Machine-learning estimates (not calculations)

Ba₈PdIn₂ in C2/m | ML-PBEsol with spin–orbit coupling | phonon-limited resistivity at 300 K 188 μΩ cm
ScZrRh₆ in P4/mmm | ML-PBEsol | phonon-limited resistivity at 300 K 14.5 μΩ cm